These calculated values have been blurred a little, so none is exact.

Within the approximate dielectric-dependent hybrid + SOC approximation, the electron barrier from the first layer into the second for SrHf0.25Ge0.75O3/K0.5Na0.5NbO3 on SrTiO3(001) (remark: this method failed a lab check: barrier for electrons) takes the value about -1.5 eV.
The work of separation that approximate r2SCAN+rVV10 assigns to Pm-3m ZrRu(100) deposited on Fd-3m LiGa(100) is 2.9 J/m².
Evaluating the work of separation for P6322 CaTa4O11(11-20) deposited on C2/c V2Se9(110) with approximate r2SCAN+rVV10 gives 0.5 J/m².
For the segregation energy from the bulk of interface sample 15 of amorphous Ti0.50(Si,Ge)0.50 on Si0.5Ge0.5 with Ge replaced by Sb in layer 2 (site 3, 4-fold coordinated by Si), approximate r2SCAN (VASP, relaxed, spin orbit: False) yields -0.66 eV.
In approximate DFT-r2SCAN, the upper bound on the migration barrier (in all three dimensions) associated with migration of the Ar interstitial in hexagonal La2O3 (charge state 0) is 2.4 eV.
We consider Fm-3m CeO2(111) on Pnnm OsSb2(010), for which the approximate r2SCAN+rVV10 with HSE06 band edges conduction offset (film less substrate) is 0.61 eV.
If approximate r2SCAN+rVV10 is used for monolayer MoSSe (Se side down) on Ru(10-11), the resulting unrelaxed work of separation is about 1.6 J/m².
The approximate DFT-HSE06 functional places the partition energy (inside Si0.5Ge0.5 less inside Ge) for interstitial Cu at the Si0.5Ge0.5/Ge(001) interface (1.55×10¹⁴/cm²) (remark: another sort of site lies lower; the alloy is an ordered stand-in) at -0.43 eV.
Note on Ga on Sn's site next to Ta on Sn's site in rutile SnO2 (P42/mnm): binding energy (positive if they attract) (Ga_Sn(0) + Ta_Sn(+1) → Ga_Sn–Ta_Sn(+1)) with approximate DFT-HSE06 is about 0.0 eV.
Based on approximate r2SCAN+rVV10 with HSE06 band edges, the conduction offset (film less substrate) for C2221 BaNb2O6(010) on Fddd Sc2S3(001) is estimated at -0.55 eV.
For the lowest energy found relative to the nearest pair (charge 0, 3.55 Å apart) for a Zn-on-Ga substitution adjacent to a Cl-on-O substitution in monoclinic Ga2O3, the approximate DFT-r2SCAN value is about 0.61 eV.
The approximate DFT-HSE06 functional places the binding energy (positive if they attract) (Cl_O(+1) + Y_Al(+1) → Cl_O–Y_Al(+2)) for Cl on O's site next to Y on Al's site in α-Al2O3 (R-3c) at 0.55 eV.
Applied to a Ga-on-Si substitution adjacent to a C antisite on the Si site in 4H-SiC, approximate DFT-HSE06 gives the binding energy (positive if they attract) (C_Si(0) + Ga_Si(0) → C_Si–Ga_Si(0)) as about 0.4 eV.
